The following values are all machine-learning estimates of the named functional's results, rather than calculations or measurements. Some random noise has been added.

The short answer is that the surrogate r²SCAN interface segregation energy (lowest-energy interface site minus semiconductor bulk site) for substitutional Zn where Zr₅Ge₃ meets Si(001) (remark: an idealized interface) is -2.15 eV.
If surrogate r²SCAN is used for Sr on Si(110) with the P-on-Si substitution at the interface (remark: an idealized interface), the resulting segregation energy is -2.05 eV.
This section concerns boron in an interstitial position paired with an antimony substitutional on aluminum in θ-alumina (C2/m, #12), whose pair binding energy for neutral pair from neutral constituents (energy cost of separating the pair) in surrogate HSE06 is 1.9 eV.
Turning to La on Ge's site next to vanadium on Ge's site in diamond-cubic Ge (Fd-3m), the surrogate HSE06 binding energy E_b (positive = bound) for neutral defects amounts to 2.5 eV.
Surrogate r2SCAN+rVV10 relaxed separation work for a film of Co(0001) on Ti-terminated Ti₅Si₃(0001) with 1.0e15 atoms/cm² of H at the interface (remark: this method has passed no lab check, and failed one on pairs that react): 2.8 J/m².
[surrogate HSE06] The association energy (> 0 is attractive) for neutral defects for V_Ga-H_Sb in zinc-blende GaSb (F-43m, no. 216) is 1.2 eV.
For Sb on the Ge sublattice at the junction of Gd₃Si₅ and Ge(111) (remark: an idealized interface), the interface segregation energy (lowest-energy interface site minus semiconductor bulk site) expected from surrogate r²SCAN is about -1.1 eV.
Going by surrogate HSE06, the binding energy (positive if they attract) (between neutral defects) for a complex of a substitutional La atom and a substitutional Zn atom (LaGe–ZnGe) in Ge should be 1.7 eV.
Entry for Cl_Si-Cr_i in Si: surrogate HSE06 binding energy of the complex (energy cost of separating the pair) for neutral defects = 1.71 eV.
We report the surrogate r2SCAN+rVV10 work of separation for Sn(100) on PtSi(111) with N at a coverage of 1/4 ML between them (remark: this method has passed no lab check, and failed one on pairs that react) as about 1.5 J/m².
With surrogate HSE06, the pairing energy (isolated defects minus complex) for neutral pair from neutral constituents for the calcium–aluminum complex (Ca_Si–Al_i) in zinc-blende Si0.5Ge0.5 (ordered alloy phase) is 2.9 eV.
The surrogate HSE06 value of the complex binding energy for neutral pair from neutral constituents (energy released on pairing) for a N–Zr defect pair (N_i–Zr_i) in zinc blende SiGe (atomically ordered alloy) is 2.39 eV.
Question: For a H–Cl defect pair (H<sub>Si</sub>–Cl<sub>i</sub>) in Si (elemental silicon), what is the binding energy (positive if they attract) (between neutral defects) in surrogate HSE06? Answer: 2.9 eV.
Modelling a vacancy decorated with three Sb and one Sn on adjacent substitutional sites in diamond-cubic Ge (Fd-3m) (remark: all defects neutral) with surrogate HSE06, one finds that the total cluster binding energy is 5.1 eV.
